Ho$_{2}$SiO$_{4}$Se (Pbcm) | ML-DFT (r2SCAN) | m$_{h}$*: 0.97 m0
BeCs$_{2}$SiS$_{4}$ (Fddd) | ML-r2SCAN+rVV10 | m$_{h}$*: 2.20 m0
C16H18O2 (C2/c) | ML-DFT (r2SCAN) | m$_{h}$*: 6.9 m0
FrAsTeO$_{6}$ (P312) | ML-DFT (r2SCAN) | m$_{h}$*: 6.3 m0
BaWO3F2 (P21/c) | ML-DFT (r2SCAN) | m$_{h}$*: 6.8 m0
Mo$_{4}$GaLi$_{2}$Rb$_{3}$O$_{16}$ (I$\bar{4}$2d) | ML-DFT (r2SCAN) | m$_{h}$*: 28.1 m0
C$_{6}$H$_{10}$Cl$_{2}$As$_{4}$ (P2$_{1}$/c) | ML-r2SCAN+rVV10 | m$_{h}$*: 2.65 m0
FrNa3PaVSe7 (P21212) | ML-r2SCAN+rVV10 | m$_{h}$*: 1.78 m0
Co$_{4}$Zn$_{3}$Mn$_{3}$Sr$_{2}$Ba$_{6}$O$_{18}$ (P4/mmm) | ML-DFT (r2SCAN) | m$_{h}$*: 1.82 m0
VSc2O4 (C2/c) | ML-hybrid DFT (HSE06) | m$_{h}$*: 9.9 m0
potassium aluminium sulfate (KAl(SO$_{4}$)$_{2}$) (Pca2$_{1}$) | ML-DFT (r2SCAN) | m$_{h}$*: 7.8 m0
CaPd$_{2}$O$_{6}$Se (P2$_{1}$/m) | ML-DFT (r2SCAN) | m$_{h}$*: 2.20 m0
BaNaLi$_{3}$H$_{12}$Rh$_{2}$ (Pm) | ML-DFT (r2SCAN) | m$_{h}$*: 4.7 m0
SnTiSr$_{2}$O$_{6}$ (Fm$\bar{3}$m) | ML-DFT (r2SCAN) | m$_{h}$*: 1.81 m0
Ni$_{4}$CuLaNa$_{2}$O$_{10}$ (Pm) | ML-r2SCAN+U | m$_{h}$*: 1.63 m0
CrBe$_{2}$RbF$_{8}$ (P4mm) | ML-r2SCAN+U | m$_{h}$*: 27.5 m0
MgBa$_{6}$GeBr$_{6}$N$_{4}$ (P$\bar{3}$m1) | ML-r2SCAN, averaged at 300 K, over all directions | average effective mass of holes: 5.4 m0
Cs$_{2}$BaGeS$_{4}$ (I222) | ML-DFT (r2SCAN) | m$_{h}$*: 2.12 m0
Ge$_{9}$H$_{13}$N$_{4}$NdO$_{9}$ (P$\bar{1}$) | ML-r2SCAN+rVV10 | m$_{h}$*: 5.4 m0
NbSiO$_{4}$ (Pnma) | ML-DFT (r2SCAN) | m$_{h}$*: 7.4 m0
Au$_{2}$BiKS$_{2}$ (C2/m) | ML-r2SCAN+rVV10 | m$_{h}$*: 0.58 m0
KFeC$_{6}$O$_{3}$Br$_{3}$ (R$\bar{3}$) | ML-r2SCAN+rVV10 | m$_{h}$*: 23.1 m0
Sb$_{2}$SiS$_{5}$ (C2) | ML-DFT (r2SCAN) | m$_{h}$*: 1.12 m0
Sn$_{2}$Cr$_{3}$Mn$_{3}$O$_{16}$ (Cm) | ML-r2SCAN+U | m$_{h}$*: 4.5 m0